Rough figures, taken from calculations and perturbed at random

Calculations on aluminum substituting for zirconium next to titanium substituting for hafnium in Hf0.5Zr0.5O2 in hafnia's polar orthorhombic form, with Hf and Zr in alternate (001) planes with approximate HSE06 yield a stabilization energy of the pair in Al_Zr(-1) + Ti_Hf(-2) → Al_Zr–Ti_Hf(-3) of -0.03 eV.

With approximate HSE06, we obtain for a single S atom replacing O and the Nb_Hf substitutional defect on neighbouring sites in monoclinic HfO2 (remark: a level of Nb_Hf–S_O may be missing) a transition level above valence band (+5/+3) of 1.23 eV.

With approximate HSE06, we obtain for the 1NN complex of a single Sn atom replacing Ga with Se occupying one As site in cubic GaAs a pair binding energy (Se_As(+1) + Sn_Ga(+1) → Se_As–Sn_Ga(+2)) of -0.26 eV.

Calculations on a vacancy left by a missing Se atom as a nearest neighbour of P substituting for Se in bulk 2H-WSe2 with approximate HSE06 (remark: P_Se–v_Se(-2) has its parts in two layers) yield a transition level above valence band (-1/-2) of 0.83 eV.

Calculations on the Si interstitial, q = +4 in InGaZnO4 (P2/m) (ordered crystalline) with approximate r2SCAN (remark: In r2SCAN a form with the displaced host atom further from the guest, or the host further rearranged, lies up to 0.4 eV below the lowest compact form) yield a migration barrier (along [0 1 0]) of 2.9 eV.

Calculations on a single B atom replacing N and a vacant N site side by side in h-BN (P63/mmc) with approximate HSE06 (remark: B_N–v_N(-1) has rearranged away from the named sites) yield a binding energy of the complex formed via B_N(-1) + v_N(0) → B_N–v_N(-1) of 1.68 eV.

Calculations on the Cr interstitial in the +1 charge state in β-Si3N4 (unpaired electrons: 5) with approximate r2SCAN yield a migration energy (along [0 0 1]) of 0.11 eV.

With approximate HSE06, we obtain for one Cl atom in place of a host C atom with Sc substituting for Si as its nearest neighbour in 4H-SiC (P63mc) a -1/-2 level relative to the VBM of 2.72 eV.

With approximate HSE06, we obtain for a vacancy of Al next to a vacancy of O in θ-Al2O3 a -2/-3 charge-state transition energy above the VBM of 5.49 eV.

Calculations on F migration by the interstitial mechanism in MoS2 (P63/mmc) (bulk 2H, charge -1) with approximate HSE06 (remark: r2SCAN's barrier changed by -0.11 eV from the smaller supercell to the larger, so it may not be converged in the cell's size) yield a migration barrier (within the (0 0 1) plane) of 1.03 eV.

With approximate HSE06, we obtain for mobile interstitial Na in the +1 charge state in CdTe (F-43m) (zinc-blende) a hopping barrier for long-range diffusion (in all three dimensions) of 0.2 eV.

With approximate HSE06, we obtain for a complex of substitutional C on the Ga sublattice and Si substituting for Ga in hexagonal GaN a binding energy with pair and constituents neutral of 0.58 eV.

With approximate HSE06, we obtain for the nearest-neighbour configuration of a single Si vacancy and a vacancy on the Ge sublattice in zinc-blende SiGe (F-43m) (an ordered alloy) (remark: v_Ge–v_Si(0) can rearrange into a lower defect; v_Ge–v_Si can rearrange into a lower defect; v_Ge(0) can rearrange into a lower defect) a neutral complex dissociation energy of 1.63 eV.

With approximate HSE06, we obtain for vanadium migration by the interstitial mechanism in ZnS (F-43m) (zinc-blende, charge +2, unpaired electrons: 3) (remark: By the program's test, r2SCAN's top is a crossing of two electronic states, and not a smooth saddle) a ΔEm for 3D migration of 0.91 eV.

With approximate HSE06, we obtain for Be substituting for Al paired with the Al vacancy in wurtzite AlN (P63mc) (remark: Be_Al–v_Al can rearrange into a lower defect) a 0/-1 level relative to the VBM of 1.43 eV.

With approximate HSE06, we obtain for a nearest-neighbor pair of a Zr atom occupying an In site and C in place of one O atom in bixbyite In2O3 (remark: C_O–Zr_In(+2) has rearranged away from the named sites) a +2/0 transition level relative to the CBM (downward) of 0.08 eV.

Calculations on the V_Zn-H_i pair in zinc-blende ZnSe (F-43m) with approximate HSE06 (remark: the host may rearrange around v_Zn–H_i(+1)) yield a transition level above valence band (+1/-1) of 0.65 eV.

With approximate HSE06, we obtain for the Mg-on-Zn substitution with Mg on the Zn sublattice as its nearest neighbour in wurtzite ZnO a charge-neutral pair binding energy of -0.34 eV.

Calculations on the nearest-neighbour configuration of the B_Si substitutional defect and a single P atom replacing Si in hafnon, HfSiO4 with approximate HSE06 yield a (0/-2) level measured from the valence band maximum of 6.15 eV.

Calculations on Al on C's site next to B on C's site in C (Fd-3m) with approximate HSE06 yield a pair binding energy at total charge +1 of 2.46 eV.

With approximate HSE06, we obtain for the Al_Mg-V_O pair in B1 MgO a binding energy of the pair in charge state +2 of -0.19 eV.

With approximate r2SCAN, we obtain for Ru_Ta bound to a nearest-neighbour Ta vacancy in Ta (bcc) a migration barrier (in all three dimensions) of 1.8 eV.

Calculations on C occupying one P site and Zn on the In sublattice side by side in zinc-blende InP with approximate HSE06 yield a transition level above valence band (-1/-2) of -0.03 eV.

Calculations on the Al_Si-Mg_Si pair in α-quartz SiO2 with approximate HSE06 (remark: the host may rearrange around Mg_Si(0)) yield a binding energy (attraction positive) for Al_Si(-1) + Mg_Si(0) → Al_Si–Mg_Si(-1) of 1.05 eV.

With approximate HSE06, we obtain for the O vacancy in orthorhombic Si2N2O a thermodynamic charge transition level (0/-1) from the valence band of 5.8 eV.

Calculations on Ga substituting for Zr in monoclinic ZrO2 with approximate HSE06 yield a thermodynamic 0/-1 level above the valence band of 0.23 eV.

Calculations on Zn in place of one Si atom next to interstitial Co in diamond cubic Si with approximate HSE06 yield a thermodynamic charge transition level (+1/0) from the valence band of 0.32 eV.

Calculations on a Cl_O substitution in cuprite Cu2O with approximate HSE06 (remark: the host may rearrange around Cl_O(-1)) yield a +1/-1 level relative to the VBM of 1.61 eV.

Calculations on Sr occupying one La site and Sr on the La sublattice side by side in A-La2O3 with approximate HSE06 (remark: the host may rearrange around Sr_La–Sr_La(+1); a lower state of Sr_La–Sr_La(+1) may be missing; the host may rearrange around Sr_La(+1)) yield a stabilization energy of the pair in Sr_La(0) + Sr_La(+1) → Sr_La–Sr_La(+1) of 1.37 eV.

With approximate HSE06, we obtain for mobile interstitial Cu with charge +1 in zinc-blende BAs a migration barrier (in all three dimensions) of 1.26 eV.

Calculations on vacancy-mediated Mg_Be (V_Be partner) in the -2 charge state in BeO (wurtzite) with approximate HSE06 yield a diffusion barrier (within the (0 0 1) plane) of 1.84 eV.

With approximate HSE06, we obtain for arsenic in place of one germanium atom in rutile GeO2 (P42/mnm) a (+1/-1) level measured from the valence band maximum of 3.5 eV.